Within ML-r2SCAN with HSE06's shift, a-Al<sub>23.5</sub>Bi<sub>7.1</sub>Nb<sub>6.7</sub>O<sub>62.7</sub> (remark: a learned potential made the glass; this method failed a lab check) is found to have an estimated optical band gap (Tauc) of 4.15 eV. a-Ta<sub>16.5</sub>Nb<sub>10.4</sub>Ge<sub>2</sub>O<sub>71.1</sub> was studied in ML-r2SCAN with HSE06's shift (remark: a learned potential made the glass; this method failed a lab check), where its estimated optical band gap (Tauc) equals 4.37 eV.